| Compound | Space group | System | Theory | Remark | Result |
|---|---|---|---|---|---|
| a-Si:H (59 at.% Si and 41 at.% H, density 1.691 g/cm³) | - | - | ML-r2SCAN+rVV10 | a learned potential made the glass | Young's modulus 42.8 GPa |
| V (110) on a rhombohedral MoS2 (0001) substrate, lattice match 2 | - | - | ML-r2SCAN+rVV10 | this method failed a lab check | work of separation 2.14 J/m² |
| Hf3ClC | Cmcm | neutral vacant C site (VC), C-rich | ML-r2SCAN | - | formation energy 2.74 eV |
| Ag2InAlTe2S2 | C2 | (11-1) surface plane | ML-r2SCAN | - | surface energy 0.34 J/m² |
| CrCu11As3 | F4_132 | - | ML-r2SCAN | - | formation energy 0.03 eV per atom |
| MgSn(GaO3)2 | R-3 | (10-14) surface plane, from the bulk band edges | ML-HSE06 | - | ionization energy 8.78 eV |
| amorphous Al76La17Si7 oxide | - | - | ML-r2SCAN+rVV10 | a learned potential made the glass | formation energy -3.32 eV/atom |
| CaMg3Al3P3O17 | P2_1/c | calculated at 300 K | ML-r2SCAN | - | isotopically pure lattice thermal conductivity 4.1 W/(m K) |
| amorphous Ge4Se71Te25 | - | - | ML-r2SCAN+rVV10 | a learned potential made the glass | density 4.69 g/cm³ |
| Ca8Ni6N7 | C2/c | (11-1) surface plane | ML-r2SCAN | - | surface energy 1.13 J/m² |
| C11H8N2OPbS | P-1 | - | ML-r2SCAN and r2SCAN+rVV10 | - | electronic permittivity 3.72 |
| Hg5In2S8 | C2 | - | ML-HSE06 | - | electronic permittivity 6.72 |